Surrogate-model predictions

zinc-blende SiGe (F-43m), nearest-neighbour pair of an extra Cr atom between lattice sites and an extra O atom between lattice sites, an ordered alloy
functional: estimated HSE06
binding energy associated with Cr_i(+2) + O_i(0) → Cr_i–O_i(+2): 0.53 eV

diamond-cubic Ge, As_Ge-Na_i pair
functional: ML-predicted HSE06
binding energy of the +2 complex: -0.32 eV

c-Si, Au on Si's site next to Sn on Si's site
functional: surrogate HSE06
remark: shallow levels aren't counted
location of ε(+1/0) above the valence band edge: 0.26 eV

zinc-blende ZnSe (F-43m), Ge_Zn substitution next to In at a Zn site
functional: ML-HSE06
binding energy (positive if they attract) (Ge_Zn(0) + In_Zn(+1) → Ge_Zn–In_Zn(+1)): 0.19 eV

hafnon (HfSiO4), Zr on Si's site next to interstitial Cu
functional: ML-HSE06
remark: shallow levels aren't counted
+2/+1 level relative to the VBM: 2.28 eV

wurtzite GaN, Cl_N-Na_i pair
functional: ML-predicted HSE06
neutral-state association energy: 0.16 eV

cubic Sc2O3, complex of In substituting for Sc and an extra, interstitial N atom
functional: ML-estimated HSE06
binding energy of the pair in charge state +1: 0.14 eV

zinc-blende ZnS, Cl on S's site next to Zr on Zn's site
functional: ML-HSE06
remark: shallow levels aren't counted
+3/+1 level relative to the VBM: 1.61 eV

rock-salt MgO, beryllium atom at an interstitial site next to a potassium atom at an interstitial site
functional: ML-predicted HSE06
pair binding energy for a Fermi level at the valence band's top: -0.66 eV

tetragonal SrTiO3, Al_Ti substitutional defect as a nearest neighbour of interstitial F
functional: surrogate HSE06
pair binding energy (Al_Ti(-1) + F_i(+1) → Al_Ti–F_i(0)): 0.74 eV

zinc-blende InP, Sc atom at an interstitial site carrying total charge +3
functional: ML-predicted HSE06
migration energy: 1.66 eV

ferroelectric orthorhombic HfO2, Fe_Hf-Si_O complex
functional: surrogate HSE06
remark: shallow levels aren't counted
0/-1 level relative to the VBM: 3.48 eV

C (Fd-3m), Re_C–V_C complex [+2], diamond-cubic
functional: ML-r2SCAN
migration energy: 8.69 eV

monoclinic ZrO2 (P21/c), Ca_Zr substitutional defect in the first coordination shell of the Sn_Zr substitutional defect
functional: ML-predicted HSE06
energy lowering upon pairing, Ca_Zr(-2) + Sn_Zr(-2) → Ca_Zr–Sn_Zr(-4): -0.51 eV

rutile GeO2, Ca at a site normally held by Ge and interstitial Be on neighbouring sites
functional: ML-HSE06
Fermi-level-dependent binding energy at mid-gap: 2.24 eV

zinc-blende GaSb, Zr in place of one Ga atom paired with the Sb vacancy
functional: ML-HSE06
pair binding energy at total charge 0: 0.86 eV

wurtzite AlN, Mn on Al's site next to interstitial N
functional: ML-estimated HSE06
binding energy when E_F lies at the conduction band's bottom: -0.81 eV

c-BN, Cl_N-O_N pair
functional: estimated HSE06
remark: shallow levels aren't counted
position of the +1/0 level above the VBM: 5.47 eV

Au (Fm-3m), vacancy-mediated Pd diffusion, fcc, on Au's site, paired with a vacancy of Au
functional: ML-estimated r2SCAN
hopping barrier for long-range diffusion: 0.92 eV

β-Ga2O3, nearest-neighbor pair of nitrogen in place of one oxygen atom and an As_Ga substitution
functional: ML-HSE06
binding energy (positive if they attract) (Fermi level at the conduction band's bottom): 0.3 eV

4H-SiC, one Mo atom in place of a host Si atom directly beside B on the Si sublattice
functional: surrogate HSE06
binding energy (positive if they attract) (between neutral defects): 1.93 eV

rutile SnO2, substitutional B on the Sn sublattice next to an extra, interstitial Na atom
functional: surrogate HSE06
remark: shallow levels aren't counted
+1/0 thermodynamic level (from VBM): 0.58 eV

α-Al2O3 (R-3c), complex of I replacing an O atom and a Mg_Al substitution
functional: ML-HSE06
remark: shallow levels aren't counted
E(+2/+1) − E_VBM: 1.01 eV

YOF, Br on interstitial sites carrying total charge +1, rhombohedral
functional: ML-predicted HSE06
migration barrier: 1.14 eV

wurtzite ZnO, substitutional Sn on the Zn sublattice next to a N atom at an interstitial site
functional: ML-predicted HSE06
remark: shallow levels aren't counted
energy of the +2/+1 transition below the conduction band bottom: 2.07 eV

Hf0.5Zr0.5O2 in hafnia's polar orthorhombic form, with Hf and Zr in alternate (001) planes, Li on Zr's site next to Ta on Hf's site
functional: ML-predicted HSE06
remark: shallow levels aren't counted
0/-2 thermodynamic level (from VBM): 1.49 eV

zinc-blende GaAs, nearest-neighbor pair of Ti in place of one Ga atom and P in place of one As atom
functional: surrogate HSE06
binding energy evaluated at the conduction band's bottom: 0.11 eV

zircon (ZrSiO4), interstitial carbon atom complexed with an interstitial vanadium atom
functional: ML-estimated HSE
remark: shallow levels aren't counted
charge-state transition level (-1/-2) under the CBM: 0.4 eV

α-quartz SiO2, As substituting for O immediately neighbouring an extra Cu atom between lattice sites
functional: estimated HSE06
remark: shallow levels aren't counted
thermodynamic +2/+1 level above the valence band: 1.3 eV

fluorite CaF2, Na_Ca-Ni_i pair
functional: ML-HSE06
binding energy (positive if they attract) (Fermi level at mid-gap): 0.82 eV

rhombohedral LaAlO3 (R-3c), C at an interstitial site immediately neighbouring the Li_i defect
functional: estimated HSE06
remark: shallow levels aren't counted
transition level for +5/+2 relative to the VBM: 2.17 eV

molybdenite (MoS2) (P63/mmc), Re_Mo-Zr_Mo pair
functional: ML-HSE06
complex binding energy, Re_Mo(+1) + Zr_Mo(-2) → Re_Mo–Zr_Mo(-1): 0.82 eV